Estimates for ideal, clean interfaces

P21/c TaON(11-1) on Fm-3m SrSe(100)
functional: estimated r²SCAN+rVV10
work of separation: 0.62 J/m2

MgPd (111) (Pm-3m) covered by PrCd (110) (Pm-3m)
functional: estimated r²SCAN+rVV10
work of separation: 2.48 J/m2

RbHoO2 (10-14) (R-3m) covered by ZrN (100) (Fm-3m)
functional: estimated r²SCAN+rVV10
remark: this method failed a lab check: work of separation
work of separation: 1.37 J/m2

W(110) on Ru-ended RuSi(111) (caesium chloride structure)
functional: estimated r²SCAN+rVV10
remark: this method has passed no lab check, and failed one on pairs that react
work of separation: 4.63 J/m2

NiAl (110) in contact with TeO2 (101) (paratellurite type)
functional: estimated r²SCAN+rVV10
remark: this method failed a lab check: a work of adhesion's change between two substrates
work of separation: 0.88 J/m2

Ta2B (101) (I4/mcm) covered by Ti (0001) (P63/mmc)
functional: estimated r²SCAN+rVV10
work of separation: 4.81 J/m2

Sr2PdO3 (001) (Immm) covered by TiSb2 (101) (I4/mcm)
functional: estimated r²SCAN+rVV10
remark: this method failed a lab check: work of separation
work of separation: 0.83 J/m2

LaCuO2 (01-12) (R-3m) covered by BaTiO3 (100) (P4mm)
functional: estimated r²SCAN+rVV10
work of separation: 1.63 J/m2

P213 CoSi(100) on Fm-3m NaF(100)
functional: estimated r²SCAN+rVV10
remark: this method failed a lab check: work of separation
work of separation: 0.62 J/m2

Ti (0001) (P63/mmc) covered by W (100) (Im-3m)
functional: estimated r²SCAN+rVV10
work of separation: 5.64 J/m2

Ba3As14 (010) (P21/c) covered by NiS (11-20) (R3m)
functional: estimated r²SCAN+rVV10
remark: this method failed a lab check: work of separation
work of separation: 0.72 J/m2

Be (0001) in contact with CdF2 (110) (fluorite type)
functional: estimated r²SCAN+rVV10
remark: this method failed a lab check: a work of adhesion's change between two substrates
work of separation: 1.3 J/m2

Re (10-10) (P63/mmc) covered by TiRe (110) (Pm-3m)
functional: estimated r²SCAN+rVV10
work of separation: 5.89 J/m2

TlInTe2 (100) (I4/mcm) covered by C (111) (Fd-3m)
functional: estimated r²SCAN+rVV10
work of separation: 0.67 J/m2

Fm-3m KCl(100) on I-42m Cu2HgSiTe4(001)
functional: estimated r²SCAN+rVV10
work of separation: 0.3 J/m2

Sr3GeO (010) (Pnma) covered by Hf3Te2 (001) (I4/mmm)
functional: estimated r²SCAN+rVV10
remark: this method failed a lab check: work of separation
work of separation: 0.71 J/m2